Surrogate-model predictions

| Compound | Functional | Remark | Work of separation [J/m²] |
|---|---|---|---|
| Hf2Ge(211) (I4/mcm) deposited on LiRhO2(10-14) (R-3m) | surrogate r2SCAN+rVV10 | this method failed a lab check: work of separation | 3.3 |
| LaCuOS(001) (P4/nmm) deposited on Mg2Sn(110) (Fm-3m) | surrogate r2SCAN+rVV10 | - | 1.2 |
| Hf(10-11) (P63/mmc) deposited on CsH(100) (Fm-3m) | surrogate r2SCAN+rVV10 | this method failed a lab check: work of separation | 1 |
| Cmcm CaSO4(001) on P-3m1 BaMg2As2(0001) | surrogate r2SCAN+rVV10 | - | 0.5 |
| NiSb2(010) (Pnnm) deposited on ZnS(100) (F-43m) | surrogate r2SCAN+rVV10 | this method failed a lab check: work of separation | 0.5 |
| Li2O(111) (Fm-3m) deposited on Cu2CdSnTe4(103) (I-42m) | surrogate r2SCAN+rVV10 | - | 0.3 |
| ZrB2(10-11) (P6/mmm) deposited on CaCl2(110) (Pnnm) | surrogate r2SCAN+rVV10 | this method failed a lab check: work of separation | 0.8 |
| MoC(10-10) (P-6m2) deposited on NbAs(103) (I41md) | surrogate r2SCAN+rVV10 | - | 2.4 |
| Cu2SnTe3(010) (Imm2) deposited on NiB(010) (Cmcm) | surrogate r2SCAN+rVV10 | - | 1.2 |
| WN(0001) (P-6m2) deposited on TbAs(100) (Fm-3m) | surrogate r2SCAN+rVV10 | - | 3.1 |
| Cu(111) (Fm-3m) deposited on Nb3Sn(111) (Pm-3n) | surrogate r2SCAN+rVV10 | - | 3.2 |
| R-3m SnSb2Te4(0001) on Pnma MgB4(100) | surrogate r2SCAN+rVV10 | - | 0.5 |
| NbAs(103) (I41md) deposited on Na(100) (Im-3m) | surrogate r2SCAN+rVV10 | - | 1.1 |
| Ni2Si(100) (Pnma) deposited on CaF2(111) (Fm-3m) | surrogate r2SCAN+rVV10 | this method failed a lab check: work of separation | 1.1 |
| Fd-3m TiW(110) [bcc (110)] on R-3m B6As(10-11) | surrogate r2SCAN+rVV10 | this method failed a lab check: work of separation | 4 |
| BaNiO3(10-10) (P63/mmc) deposited on K2SO4(100) (Pnma) | surrogate r2SCAN+rVV10 | - | 0.7 |
| Ru(0001) on Y-ended YB2(0001) (aluminium diboride structure) | surrogate r2SCAN+rVV10 | this method has passed no lab check, and failed one on pairs that react | 3.8 |
| Ir3Si(001) (I4/mcm) deposited on Rb2TeCl6(100) (Fm-3m) | surrogate r2SCAN+rVV10 | this method failed a lab check: work of separation | 0.4 |
| Zn(0001) on SiC(110) (zinc blende structure) | surrogate r2SCAN+rVV10 | this method failed its lab check | 1.9 |
| HgIn(01-12) (R-3m) deposited on Ni3S2(21-31) (R32) | surrogate r2SCAN+rVV10 | - | 1 |
| Mo3Al2C(100) (P4132) deposited on Rh(100) (Fm-3m) | surrogate r2SCAN+rVV10 | - | 5 |
| Hf3AlN(021) (Cmcm) deposited on VB(010) (Cmcm) | surrogate r2SCAN+rVV10 | - | 4.9 |
| P-6m2 WC(10-11) on Pnma SnS(100) | surrogate r2SCAN+rVV10 | this method failed a lab check: work of separation | 2.3 |
| ZrGe2(010) (Cmcm) deposited on ZrO2(111) (Fm-3m) | surrogate r2SCAN+rVV10 | this method failed a lab check: work of separation | 1.2 |
| P63/mmc VP(10-10) on C2/m Ni3Sn4(001) | surrogate r2SCAN+rVV10 | - | 1.8 |
| RbDyO2(0001) (R-3m) deposited on TiPtSn(110) (F-43m) | surrogate r2SCAN+rVV10 | - | 0.5 |
| Fd-3m ScNi2(110) on P41212 SiO2(100) | surrogate r2SCAN+rVV10 | this method failed a lab check: work of separation | 3.5 |
| I4/mcm Ta2B(101) on P63/mmc C(0001) | surrogate r2SCAN+rVV10 | - | 1.3 |
| NbSi2(0001) (P6222) deposited on HfIr3(111) (Pm-3m) | surrogate r2SCAN+rVV10 | - | 5.3 |
| Ta2Se(001) (P4/nmm) deposited on Ta4N5(001) (I4/m) | surrogate r2SCAN+rVV10 | - | 1.1 |
| YPd3(100) (Pm-3m) deposited on Ni(100) (Fm-3m) | surrogate r2SCAN+rVV10 | - | 3.6 |
| P-3m1 SrZn2P2(10-11) on Pnma Ca2SiO4(100) | surrogate r2SCAN+rVV10 | - | 0.8 |